Estimates, from a fitted model

Columns: ML-estimated lowest direct gap [eV]; ML-estimated formation enthalpy [eV per atom]; ML-estimated shear modulus [GPa]
bismuth selenide chloride = 1.7 -0.67 12.7
GaP0.96Bi0.04 = 2.1 -0.48 52
ZnSb4O11 = 3.4 -1.60 80
GeS0.8Se0.2 = 1.5 -0.34 22.2
CsSrScSe3 = 2.7 -1.99 19.9
TlAlS2 = 2.3 -1.02 16.3
I2O7 = 3.2 -0.14 23.7
Al2In2Hg3Sb2Se6 = 1.5 -0.51 14.4
Ge0.96Pb0.04S = 1.5 -0.35 20.6
Sn0.9In0.1S = 1.3 -0.49 18.7
Cs2AgBiBr2.39I3.61 = 2.2 -1.09 8.3
SrYCuSe3 (Cmcm, no. 63) = 2.3 -1.76 26.6
Sc0.98Y0.02OI = 3.4 -2.82 23.9
Mg3SiO5 = 7.3 -3.21 88
Si0.068Ge0.8977As0.0183Sn0.016 = 0.8 0.00 44.9
MgAl2Se4 = 3.3 -1.24 22.5
CeTeCl = 1.7 -2.16 27.1
LiSnAs = 0.8 -0.39 24.2
Eu2Cl5 (P21/m, no. 11) = 3.2 -2.61 16.1
SrPrNaSe3 = 3.1 -2.01 23.6
NiMoSe4 = 0.72 -0.44 27.0
BaB4S7 = 3.5 -0.91 26.5
selenium(VI) fluoride (Pnma, no. 62) = 7.5 -1.62 4.34
CsBaAsSe4 = 2.0 -1.12 8.3
ZnAl1.4Ga0.6O4 = 6.2 -2.82 100
TaAg3Se4 = 2.6 -0.45 9.8
ordered ZnSn0.5Ge0.5As2 = 1.1 -0.23 36.8
SnS0.99Br0.01 = 1.3 -0.53 21.6
K2Rb5Bi2AuCl16 = 2.9 -1.59 7.0
Nb2INO3 = 1.5 -2.05 39.0
Rb2AgBiBr1.37I4.63 = 2.1 -0.98 7.6
RbEuCl3 (Pnma, no. 62) = 3.6 -2.57 10.4